| formula | theory | remark | result |
|---|---|---|---|
| amorphous Sc2Zn2O5 on 4H-SiC | ML-r²SCAN with hybrid band edges | a learned potential made the glass; this method failed a lab check | conduction-band offset ΔEc (Sc₂Zn₂O₅ relative to 4H-SiC) -0.5 eV |
| a-Ti₀.₆Zr₀.₄O₂ on top of 4H-SiC | ML-r²SCAN with hybrid band edges | a learned potential made the glass; this method failed a lab check | conduction-band offset ΔEc (Ti₀.₆Zr₀.₄O₂ relative to 4H-SiC) -0.3 eV |
| amorphous Al0.9Ba0.1O1.45 on 4H-SiC | ML-r²SCAN with hybrid band edges | a learned potential made the glass; this method failed a lab check | conduction-band offset ΔEc (Al₀.₉Ba₀.₁O₁.₄₅ relative to 4H-SiC) 1.0 eV |
| a-Ca₀.₇Be₀.₃O on top of 4H-SiC | ML-r²SCAN with hybrid band edges | a learned potential made the glass; this method failed a lab check | conduction-band offset ΔEc (Ca₀.₇Be₀.₃O₁ relative to 4H-SiC) -0.1 eV |
| a-PrYO₃ on top of InGaAs₂ | ML-r²SCAN with hybrid band edges | a learned potential made the glass; this method failed a lab check; 4f levels left out | conduction-band offset ΔEc (PrYO₃ relative to InGaAs₂) 2.6 eV |
| a-Zr₀.₉Hf₀.₁O₂ on top of Si₃Ge | ML-r²SCAN with hybrid band edges | a learned potential made the glass; this method failed a lab check | conduction-band offset ΔEc (Zr₀.₉Hf₀.₁O₂ relative to Si₃Ge) 1.4 eV |
| a-Hf₀.₅Si₀.₅O₁.₄₅N₀.₃₆ on top of SiGe₃ | ML-r²SCAN with hybrid band edges | a learned potential made the glass; this method failed a lab check | conduction-band offset ΔEc (Hf₀.₅Si₀.₅O₁.₄₅N₀.₃₆ relative to SiGe₃) 2.5 eV |
| a-Ta₀.₇B₀.₃O₂.₂ on top of GaN | ML-r²SCAN with hybrid band edges | a learned potential made the glass; this method failed a lab check | conduction-band offset ΔEc (Ta₀.₇B₀.₃O₂.₂ relative to GaN) 1.4 eV |